These calculated values have been blurred a little, so none is exact

Q: What does approximate HSE06 give for substitutional Si on the Hf site as a nearest neighbour of the Si-on-Hf substitution in monoclinic HfO2 (P21/c) (remark: some electrons of Si_Hf–Si_Hf(-4) may be the host's own; Si_Hf–Si_Hf(-4) may not be converged; some electrons of Si_Hf(-2) may be the host's own)?
A: The energy released by the reaction Si_Hf(-2) + Si_Hf(-2) → Si_Hf–Si_Hf(-4) is -0.17 eV.

Q: What does approximate HSE06 give for a complex of the As-on-Si substitution and one Ga atom in place of a host Si atom at nearest-neighbour separation in α-quartz SiO2?
A: The binding energy (positive if they attract) (between neutral defects) is 4.23 eV.

Q: What does approximate HSE06 give for an extra Si atom between lattice sites next to the As-on-Si substitution in Si-I (remark: As_Si–Si_i(0) has rearranged away from the named sites)?
A: The Fermi-level-dependent binding energy at mid-gap is 0.06 eV.

Q: What does approximate HSE06 give for Zn substituting for Cu next to a missing O atom in cuprite Cu2O?
A: The defect-pair binding energy for Zn_Cu(-1) + v_O(0) → Zn_Cu–v_O(-1) is 0.69 eV.

Q: What does approximate HSE06 give for the N_Te-V_Zn pair in sphalerite ZnTe (remark: N_Te–v_Zn can rearrange into a lower defect)?
A: The neutral complex dissociation energy is 0.5 eV.

Q: What does approximate HSE06 give for substitutional Ta on the Zr site as a nearest neighbour of the Si_Zr substitutional defect in m-ZrO2?
A: The stabilization energy of the pair in Si_Zr(0) + Ta_Zr(+1) → Si_Zr–Ta_Zr(+1) is 0.32 eV.

Task: estimate the approximate HSE06 result for a C_N substitution next to carbon at a silicon site in β-Si3N4.
Answer: complex binding energy for total charge +3 0.88 eV

Q: What does approximate HSE06 give for a single La atom replacing Al immediately neighbouring a vacancy on the Al sublattice in α-Al2O3 (remark: La_Al–v_Al(0) can rearrange into a lower defect; the host may rearrange around La_Al–v_Al(0); La_Al–v_Al can rearrange into a lower defect; v_Al can rearrange into a lower defect)?
A: The binding energy of the neutral pair is 2.05 eV.

Task: estimate the approximate HSE06 result for a nearest-neighbor pair of Sc on the Ga site and P at a N site in wurtzite GaN (remark: P_N–Sc_Ga(+6) can rearrange into a lower defect; P_N–Sc_Ga(+6) may not be converged).
Answer: binding energy at E_F = the valence band's top 0.19 eV

Task: estimate the approximate HSE06 result for the nearest-neighbour pair of Ti occupying one Si site and Ga on the Si sublattice in 4H-SiC (P63mc).
Answer: binding energy evaluated at the conduction band's bottom -0.06 eV

Q: What does approximate HSE06 give for a Ga vacancy next to interstitial H in β-Ga2O3 (C2/m) (remark: v_Ga–H_i(+2) can rearrange into a lower defect; the host may rearrange around v_Ga–H_i(+2); v_Ga–H_i can rearrange into a lower defect; v_Ga(+1) can rearrange into a lower defect; the host may rearrange around v_Ga(+1); v_Ga can rearrange into a lower defect)?
A: The complex binding energy, v_Ga(+1) + H_i(+1) → v_Ga–H_i(+2) is 1.35 eV.

Task: estimate the approximate HSE06 result for a Li_i interstitial beside substitutional Ag on the Zn sublattice in wurtzite ZnO.
Answer: energy gain upon Ag_Zn(0) + Li_i(+1) → Ag_Zn–Li_i(+1) 0.27 eV

Q: What does approximate HSE06 give for a vacant silicon site beside boron substituting for germanium in SiGe, ordered as zinc blende (the real alloy is random)?
A: The binding energy for E_F pinned at the valence band's top is 0.58 eV.

Q: What does approximate HSE06 give for a complex of the Si_Ga substitutional defect and the Te-on-P substitution at nearest-neighbour separation in zinc-blende GaP (F-43m)?
A: The binding energy (positive if they attract) (Fermi level at mid-gap) is -0.9 eV.

Task: estimate the approximate HSE06 result for the nearest-neighbour configuration of an extra H atom between lattice sites and Sr occupying one Hf site in HfZrO4 (Pc) (an ordered alloy) (remark: the host may rearrange around Sr_Hf–H_i(+2); the host may rearrange around Sr_Hf(+1)).
Answer: binding energy (positive if they attract) (Sr_Hf(+1) + H_i(+1) → Sr_Hf–H_i(+2)) 0.44 eV

Q: What does approximate HSE06 give for a complex of zirconium substituting for yttrium and an oxygen interstitial in bixbyite Y2O3?
A: The binding energy (positive if they attract) (between neutral defects) is 3.28 eV.

Task: estimate the approximate HSE06 result for the Ga_Al-Ga_Al complex in wurtzite AlN.
Answer: complex binding energy, Ga_Al(0) + Ga_Al(0) → Ga_Al–Ga_Al(0) 0.22 eV

Q: What does approximate HSE06 give for C at a site normally held by B and the Si_B substitutional defect on neighbouring sites in cubic BN?
A: The binding energy (Fermi level at mid-gap) is -0.9 eV.

Q: What does approximate HSE06 give for Al in place of one Ga atom paired with Hf at an In site in crystalline InGaZnO4, with Ga and Zn ordered in rows?
A: The pair binding energy (Al_Ga(0) + Hf_In(+1) → Al_Ga–Hf_In(+1)) is 0.39 eV.

Task: estimate the approximate HSE06 result for the V_O defect directly beside a single O vacancy in wurtzite BeO.
Answer: neutral complex dissociation energy 0.08 eV

Q: What does approximate HSE06 give for P on Si's site next to a vacancy of Hf in HfSiO4 (I41/amd) (remark: the host may rearrange around P_Si–v_Hf(+2); P_Si–v_Hf can rearrange into a lower defect; the host may rearrange around v_Hf(+1))?
A: The binding energy of the pair in charge state +2 is 0.56 eV.

Q: What does approximate HSE06 give for As on Ge's site next to C on Ge's site in germanium?
A: The reaction energy gain for As_Ge(+1) + C_Ge(0) + e⁻ → As_Ge–C_Ge(0) is 0.25 eV.

Q: What does approximate HSE06 give for a nearest-neighbor pair of chlorine substituting for sulfur and chlorine replacing a sulfur atom in bulk 2H-WS2 (remark: Cl_S–Cl_S(+2) has its parts in two layers)?
A: The pair binding energy at total charge +2 is -0.11 eV.

Q: What does approximate HSE06 give for a complex of N substituting for O and Sn on the In site in c-In2O3?
A: The defect-pair binding energy for N_O(0) + Sn_In(+1) → N_O–Sn_In(+1) is 0.32 eV.

Task: estimate the approximate HSE06 result for a single Mg atom replacing Ti adjacent to one Mg atom in place of a host Ti atom in tetragonal SrTiO3 (remark: sensitive to the host's soft mode; the perfect host can distort, which the reference lacks; the host may rearrange around Mg_Ti–Mg_Ti(-2); the host may rearrange around Mg_Ti(0)).
Answer: binding energy (positive if they attract) (Mg_Ti(-2) + Mg_Ti(0) → Mg_Ti–Mg_Ti(-2)) -0.22 eV

Q: What does approximate HSE06 give for the N-on-O substitution with the Nb-on-Sn substitution as its nearest neighbour in rutile SnO2 (P42/mnm)?
A: The binding energy in the neutral charge state is 1.04 eV.

Task: estimate the approximate HSE06 result for a complex of S replacing a C atom and Si in place of one C atom in C (Fd-3m).
Answer: neutral-state association energy -0.21 eV

Task: estimate the approximate HSE06 result for Sn substituting for In beside Cd substituting for In in zinc-blende InP (F-43m).
Answer: pair binding energy for a Fermi level at mid-gap 0.4 eV

Q: What does approximate HSE06 give for an empty Te lattice site in the first coordination shell of the Te vacancy in zinc-blende CdTe?
A: The energy released by the reaction v_Te(0) + v_Te(+2) → v_Te–v_Te(+2) is 0.63 eV.

Q: What does approximate HSE06 give for N occupying one S site directly beside the Se-on-S substitution in molybdenite (MoS2) (P63/mmc)?
A: The neutral binding energy is -0.03 eV.

Q: What does approximate HSE06 give for the B_Mg-B_Mg complex in MgO (Fm-3m)?
A: The binding energy of the complex formed via B_Mg(+1) + B_Mg(+1) → B_Mg–B_Mg(+2) is 1.31 eV.